Estimated by a model fitted to DFT

tetragonal ZrO2, I substituting O and migrating via a O vacancy in the -1 charge state by ML-predicted r2SCAN → hopping barrier for long-range diffusion 3.23 eV